Neural-network predictions.

ML-DFT (r2SCAN) run on Pt3In on InP(001) finished: interfacial energy per unit area (γ_int) = 0.1 J m-2
ML-HSE06 + SOC run on GaAs0.625P0.375/CdS on InP(001) (remark: this method failed a lab check) finished: hole barrier from GaAs0.625P0.375 into CdS = 1.4 eV
ML-r²SCAN+rVV10 run on UGeF6 (P2/c) finished: valence-band hole effective mass = 20 m₀
ML-hybrid DFT (HSE06) run on Ba2Ca(BO3)2(0001) surface (R-3m), from the bulk band edges finished: ionization potential = 4.4 eV